# Surrogate-model predictions for possibly hypothetical materials (not calculations)

When amorphous SiO2/HfO2 with a mixed-oxide dipole layer (50% B, 50% Po) is calculated with ML-r2SCAN meta-GGA (remark: a learned potential made the glass; this method failed a lab check; the HfO2 is largely crystalline), the threshold shift is -0.867 V.

We ran ML-r2SCAN meta-GGA on a dilute Ti impurity in α-elemental tantalum and found that its heat of solution from its element is 0.30 eV.

We ran ML-r2SCAN with HSE06 band edges on a nickel monosilicide contact to 4H-SiC(000-1) (remark: this method failed a lab check) and found that its electron barrier is 1.70 eV.

We ran ML-r2SCAN+rVV10 with HSE06 band edges on P42/nmc ZrO2(001) on Ibam Ba2ZnAs2(110) and found that its valence offset (film less substrate) is -4.85 eV.

When monolayer Bi2Te3 on Tl(10-10) is calculated with ML-r2SCAN+rVV10 with HSE06 band edges (remark: this method failed a lab check), the electron barrier is -0.81 eV.

We ran ML-HSE06+SOC on the Si0.6875Ge0.3125/Si0.71875Ge0.28125 heterojunction, strained to Si0.25Ge0.75 (001) (remark: this method failed a lab check) and found that its hole barrier from the first layer into the second is 0.02 eV.

We ran ML-HSE06 hybrid DFT on Mn3SnO8 [P63mc] and found that its estimated band gap is 3.18 eV.

We ran ML-r2SCAN+rVV10 with HSE06 band edges on monolayer Bi2Se3 on 1T-TaSe2 (remark: this method failed a lab check) and found that its electron barrier is -0.38 eV.

When the Hf3Fe8In(0001) surface [R3m] is calculated with ML-RPBE, the adsorption energy of S by RPBE is -2.53 eV.

When tetragonal indium(101) grown on cubic NdZn(110), lattice match 4 is calculated with ML-r2SCAN+rVV10 (remark: this method failed a lab check), the work of separation is 1.79 J/m².

We ran ML-r2SCAN, quasi-harmonic to first order on SrCaLa2Ni [P4/mmm] and found that its mean linear thermal expansion at 300 K by r2SCAN is 12.9 10⁻⁶/K.

We ran ML-r2SCAN meta-GGA on the Nb2Zn(210) surface [Pnma] and found that its surface energy is 2.17 J/m².

When the palladium(100)/1L bismuth telluride junction is calculated with ML-r2SCAN+rVV10 with HSE06 band edges (remark: this method failed a lab check), the electron barrier is -0.38 eV.

We ran ML-r2SCAN meta-GGA on amorphous Co50Fe27B13Zr10 (remark: a learned potential made the glass) and found that its formation energy is -0.02 eV/atom.

We ran ML-r2SCAN+rVV10 with HSE06 band edges on trigonal Ho2O2Se(01-11) deposited on cubic lanthanum hafnate (110) (remark: 4f levels left out) and found that its valence offset (film less substrate) is 2.30 eV.

When the (22-1) surface of Sr2PuZrN4 [P2/m] is calculated with ML-r2SCAN meta-GGA, the work function is 2.29 eV.